Estimates, from a fitted model

For each compound: ML-estimated incompressibility [GPa]; ML-estimated Debye temperature θ_D [K]
Sn$_{2}$Cu$_{7}$: 116, 300
Al$_{8}$Zr$_{9}$C$_{15}$: 196, 730
CdTm2O4: 142, 340
Ce2Al9Ir3: 126, 350
Al$_{8}$Ni$_{4}$Y: 120, 540
Zn$_{0.8}$Ba$_{0.2}$ZrO$_{3}$: 168, 510
MoGaO$_{2}$: 189, 500
Co$_{7}$C$_{3}$: 239, 480